Rough figures, taken from calculations and perturbed at random

{"formula": "rutile GeO2", "case": "defect pair of nitrogen substituting for oxygen and arsenic substituting for germanium (NO–AsGe)", "xc": "approximate hybrid DFT (HSE06)", "Eb (energy cost of separating the pair) for As_Ge[+] + N_O[0] -> (As_Ge–N_O)[+] [eV]": -0.03}